ML estimates for real and hypothetical materials:

Formula; Space group; Functional; Predicted energy band gap [eV]
Be4Ga3B3O13; P-43n; ML-HSE; 6.5
BiAsPH13; Cmc2_1; ML-HSE; 3.7
B2AsP; R3m; ML-HSE; 1.7
SrAs; Immm; ML-G0W0 with spin-orbit coupling; 0.9
CaBi(PO4)Cl2; P-1; ML-HSE; 5.1
K4Mn2TlTe2S2; R32; ML-HSE; 2.4
Cs3Ir2H9; P6_3/mmc; ML-HSE; 3.6
ZnMnSnO4; Imma; ML-HSE; 1.4
CuZn4PaS8; R3m; ML-HSE; 0.0
NiSn(SO4)2; P-3m1; ML-HSE; 4.7
Be5TiN4; P6_3/mmc; ML-HSE; 1.6
LiHgBr3; C2/m; ML-HSE; 3.2
SrIn2GeO6; P-1; ML-HSE; 3.7
CaZn2(TaO4)2·4H2O; Pc; ML-HSE; 5.3
La3NbO4S3; Pna2_1; ML-HSE; 3.4
SiHgO2I; P2_1/m; ML-HSE; 2.4
CsCaSnClO7; P312; ML-HSE; 4.6
C20H36N4Se4P2S4; P-1; ML-HSE; 2.9
KNaLiP7; P-1; ML-HSE; 2.6
BeBi2AsIO5; P6_3/mmc; ML-GW (G0W0@r2SCAN); 2.6
GaBrCl2; Imma; ML-G0W0 with spin-orbit coupling; 5.3
Sb4S5; P2_1/m; an ML model of an optimally tuned hybrid with spin-orbit coupling; 1.5
Li9Ca2AlNF13; I4/mmm; ML-HSE; 4.0
La2HfN2S2; I4/mmm; ML-GW (G0W0@r2SCAN); 1.9
Tl4C4PRb12ClF12; F-43m; ML-HSEsol; 2.6
Sr6La6Te5S10; P-1; ML-HSE; 2.2
Ge2AsTe; R3m; ML-HSE; 0.0
ZrNiS3; P2_1/m; ML-HSE; 1.0
Cu7ZnF12; R3m; ML-HSE; 0.0
SbAgTe3; R-3; ML-HSE06+D3; 0.0
LiMnO3; Cmmm; ML-HSE; 0.0
Cs14Ca12Ag6O5; P2_1/m; ML-HSE; 0.0